Surrogate-model predictions

crystal & theory & remark & work of separation [J/m²] \\
\hline
fcc Au(111)/cubic GaAs(110) & estimated r²SCAN+rVV10 & this method failed a lab check: work of separation & 1.16 \\
I-42d CuInSe2(101) on F-43m NbFeSb(110) & estimated r²SCAN+rVV10 & - & 1.62 \\
hexagonal MoS2(0001)/orthorhombic Rb2PtS2(011) & estimated r²SCAN+rVV10 & - & 0.37 \\
R32 Ni3Se2(10-11) on F-43m AlP(110) & estimated r²SCAN+rVV10 & this method failed a lab check: work of separation & 0.78 \\
cubic Fe4N(111)/tetragonal TiAl3(001) & estimated r²SCAN+rVV10 & - & 4.07 \\
Pnnm FeP2(101) on Fd-3m Si(110) & estimated r²SCAN+rVV10 & - & 2.57 \\
B2 HoRh(110)/monoclinic As2S3(010) & estimated r²SCAN+rVV10 & this method failed a lab check: work of separation & 2.18 \\
trigonal SiTe2(0001)/hexagonal Cr2AlC(10-10) & estimated r²SCAN+rVV10 & - & 1.14 \\
orthorhombic YSi(001)/tetragonal BaWO4(101) & estimated r²SCAN+rVV10 & this method failed a lab check: work of separation & 0.98 \\
orthorhombic LaOS(110)/hexagonal InN(10-10) & estimated r²SCAN+rVV10 & - & 1.53 \\
cubic Ag2O(110)/cubic YNiBi(110) & estimated r²SCAN+rVV10 & - & 3.65 \\
tetragonal W5Si3(100)/cubic Laves phase ScNi2(100) & estimated r²SCAN+rVV10 & - & 3.55 \\
Fd-3m LaNi2(111) on Pm-3m YZn(100) & estimated r²SCAN+rVV10 & - & 2.55 \\
F-43m CuBr(100) on I4/mmm Ba2SnO4(001) & estimated r²SCAN+rVV10 & - & 0.71 \\
In(101) on top of TiC(001) (rock salt structure) & estimated r²SCAN+rVV10 & this method has passed no lab check, and failed one on pairs that react & 1.45 \\
monoclinic Ta2O5(100)/hexagonal Na3P(0001) & estimated r²SCAN+rVV10 & - & 0.84 \\
α-Al(110)/tetragonal CuGaTe2(110) & estimated r²SCAN+rVV10 & this method failed a lab check: work of separation & 0.81 \\
Sn(100) on top of RhSi(110) (FeSi structure) & estimated r²SCAN+rVV10 & this method has passed no lab check, and failed one on pairs that react & 1.52 \\
cubic Pd13Te3(111)/hexagonal Al5C3N(0001) & estimated r²SCAN+rVV10 & this method failed a lab check: work of separation & 1.96 \\
Sc(0001) on AlF3(10−10) (rhombohedral trifluoride structure) & estimated r²SCAN+rVV10 & this method failed a lab check: a work of adhesion's change between two substrates & 1.87 \\
Ni(111) on top of RhSi(110) (FeSi structure) & estimated r²SCAN+rVV10 & this method has passed no lab check, and failed one on pairs that react & 3.68 \\
tetragonal Hf3Ge2(100)/rhombohedral LiRhO2(0001) & estimated r²SCAN+rVV10 & this method failed a lab check: work of separation & 2.58 \\
tetragonal YB4(100)/monoclinic YTaO4(010) & estimated r²SCAN+rVV10 & this method failed a lab check: work of separation & 1.14 \\
C15 PrMg2(110)/B1 NaI(100) & estimated r²SCAN+rVV10 & this method failed a lab check: work of separation & 0.46 \\
marcasite-type CuSe2(010)/orthorhombic ScSi(010) & estimated r²SCAN+rVV10 & - & 2.05 \\
cubic LuS(100)/rhombohedral Bi(0001) & estimated r²SCAN+rVV10 & - & 0.83 \\
α-W(100)/hexagonal Ru2B3(10-11) & estimated r²SCAN+rVV10 & - & 5.93 \\
hexagonal Pt2Ge(10-11)/orthorhombic InI(010) & estimated r²SCAN+rVV10 & this method failed a lab check: work of separation & 1.2 \\
Pnma Ru2Si(100) on Imm2 Cu2GeTe3(101) & estimated r²SCAN+rVV10 & - & 3.03 \\
hexagonal Tm(10-10)/tetragonal Cu2ZnGeSe4(001) & estimated r²SCAN+rVV10 & this method failed a lab check: work of separation & 2.89 \\
P4/nmm PaAs2(001) on Fm-3m KCl(100) & estimated r²SCAN+rVV10 & this method failed a lab check: work of separation & 0.28 \\
fcc Pd(111)/tetragonal GeO2(110) & estimated r²SCAN+rVV10 & this method failed a lab check: work of separation & 1.16 \\